Estimates, from a fitted model

Table. ML-estimated bandgap [eV].
In₀.₃Sn₀.₇Te₄Bi₂, 0.26
TlH₄NAg₄, 1.80
Sn₀.₅₇Ge₀.₄₃Bi₄Te₇, 0.19
DyV₂PrO₈, 3.39
ZnTm2Se3.27Te0.73, 1.54
chromium arsenate (CrAsO₄), 3.19
SrAlSiF, 0.79
Zn₀.₉₂Hg₀.₀₈Se, 2.10
Ba₀.₆Sr₀.₄SO₂, 3.64
Nd₂Mn₃SO₅, 2.43
Dy₁.₉₅Tb₀.₀₅Ir₂O₇, 0.30
La0.96Ce0.04As, 0.43
Sb₀.₇₆Bi₀.₂₄SI, 1.71
ScKSe₂, 2.43
AgAl₀.₆₄In₀.₃₆Te₂, 1.66
BaGe0.8Sn0.2HgSe4, 2.33